Estimates, from a fitted model

ML-estimated band gap energy [eV]
KBaMg3As3: 1.36
Ba2SiSe4: 3.00
Ba0.1Ca0.9HI: 4.47
Ag3VSe4: 1.06
CsErMgTe3: 2.12
InP0.4Sb0.6: 0.39
Na2Ti0.15Pt0.85I6O18: 2.40
SrPtO3: 1.76
GeS1.9Te0.1: 2.91
KTiSe4: 1.29
BaMn1.97Mg0.03Sb2: 0.42
Cu2AgPSe4: 1.44
Rb2ZrBr6: 3.41
Sb2Te4Ge2O: 0.67
Ba3Sb4S9: 2.02
R-3m Mg1.9Co0.1Tb3P3O14: 4.60
YCu2.94Ag0.06Te3: 0.39
ordered RbI0.6Cl0.4: 6.30
Ca3Sc2Cl2O5: 5.54
CuYb(PSe3)2: 1.23
Cs6Rb2Sc2Sb3Cl24: 3.15
GdAg3S2.6N0.4: 1.55
Lu2FeTe4: 0.62
K0.25Na0.75SbSe2: 1.54
AsSeBr: 2.02
CsNaSi1.9Ge0.1O5: 6.39
SrSbIO2: 3.23
Al1.84Fe0.16SiO5: 4.71
P-3m1 CeNaMgP2: 1.14
P4/nmm BiOBr0.52Cl0.48: 2.88
R-3m Ga2S0.3Se2.7: 2.13
Sr2GdNbO6: 3.98